# Neural-network predictions for known or invented materials (not simulated directly)

TaNb2Ga in P42/mmc
functional: ML-DFT-r2SCAN
reflectivity at 450 nm: 55.4 %